Values estimated by a neural network for possibly hypothetical materials (not calculations)

With ML-r2SCAN, we obtain for the (001) surface of V2CrAs4 in C2/m an E_ads(H) from r2SCAN of -0.15 eV.
With ML-RPBE, we obtain for the (101) surface plane of MnN4P in Pnnm a ΔE_OH* (RPBE) of 0.54 eV.
With ML-RPBE, we obtain for the (0001) surface plane of ordered Zr0.25Hf0.25Ti0.5 in P-3m1 a ΔE_OH* (RPBE) of -2.18 eV.
Calculations on the (010) surface plane of CuGa2Lu in Cmcm with ML-RPBE yield a ΔE_CO* (RPBE) of -0.81 eV.
With ML-RPBE, we obtain for the (001) surface plane of B3Mn5 in I4/mcm a H adsorption energy (RPBE) of -0.55 eV.
Calculations on the (113) surface of Sr2IrCuN in P4/mmm with ML-RPBE yield a H adsorption energy (RPBE) of -0.51 eV.
Calculations on the (130) surface plane of Ce2Ga8Ni5PdZn2 in Cmmm with ML-RPBE yield a ΔE_CH3* (RPBE) of 0.69 eV.
Calculations on the (011) surface of MnPd3Sn in C2/c with ML-r2SCAN yield a CO adsorption energy (r2SCAN) of -1.25 eV.